Crystal & Symmetry & Functional & Direct absorption at 589 nm [per μm] \\
\hline
CsAlPF6 & Imma, no. 74 & ML-r2SCAN+U shifted to the HSE06 gap & 0.0 \\
Hg2BO2(OH) & P4/nbm, no. 125 & ML-r2SCAN shifted to the HSE06 gap & 0.0 \\
AuSO3F & C2/m, no. 12 & ML-r2SCAN+rVV10 shifted to the HSE06 gap & 0.0 \\
RbBaYSi2O7 & P2_1/c, no. 14 & ML-r2SCAN shifted to the HSE06 gap & 0.0 \\
AuAl5Te8 & P-42m, no. 111 & ML-r2SCAN+rVV10 shifted to the HSE06 gap & 1.9 \\
Ag4ICl3 & Pmmm & ML-r2SCAN+rVV10 shifted to the HSE06 gap & 0.0 \\
TlAgF4 & C2/c & ML-r2SCAN shifted to the HSE06 gap & 1.5 \\
CaSc2S4 & Pnma, no. 62 & ML-r2SCAN shifted to the HSE06 gap & 0.0 \\
MnAsP & P2_1, no. 4 & ML-r2SCAN shifted to the HSE06 gap & 34.0 \\
TlPrP2S6 & P2_1/c, no. 14 & ML-r2SCAN+rVV10 shifted to the HSE06 gap & 0.0 \\
KBa2Al2H11 & I4/mmm, no. 139 & ML-r2SCAN shifted to the HSE06 gap & 0.0 \\
Y2Mo2S7 & P2/c, no. 13 & ML-r2SCAN shifted to the HSE06 gap & 18.7 \\
InGa3Te2S3 & P3m1, no. 156 & ML-r2SCAN+rVV10 shifted to the HSE06 gap & 1.6 \\
Cs4Al2S5 & P-1, no. 2 & ML-r2SCAN+rVV10 shifted to the HSE06 gap & 0.0 \\
NH4PbBr3 & Pnma & ML-r2SCAN shifted to the HSE06 gap + SOC & 0.0 \\
Ba2FeAl2Si4BO16 & P-1, no. 2 & ML-r2SCAN+U shifted to the HSE06 gap & 0.0 \\